Estimates, from a fitted model

# ML-estimated band gap [electron-volts]; ML-estimated Young modulus [GPa]; ML-estimated total thermal conductivity [W/(m K)]; ML-estimated atomic volume Ω [Å³]; ML-estimated bulk modulus B [GPa]
Cd₃CeCl₆Te₂ 2.8, 32.2, 0.64, 28, 29.8
Ag2Al2PtS6 1.9, 52, 1.1, 21, 48.8
Li2As0.1P0.9Ag 1.3, 85, 2.5, 15.3, 53
Br₆HfHg₃Se₂ 2.4, 22.2, 0.36, 30, 18.4
As₂BNaO₉Zn₄ 3.8, 72, 1.6, 13.2, 66
Mg₂Si₀.₉₄Ge₀.₀₆ 0.8, 107, 5.2, 21, 55
CsRb2As 0.9, 16.1, 0.52, 40, 15.4
Ag₅Br₃Hg₃I₂Se₃ 1.9, 21.9, 0.21, 29, 23.9